Surrogate-model predictions

| crystal | system | functional | remark | location of ε(+3/+2) above the valence band edge [eV] |
|---|---|---|---|---|
| m-HfO2 | Mn at an interstitial site directly beside the Sr-on-Hf substitution | ML-predicted HSE06 | shallow levels aren't counted | 0.97 |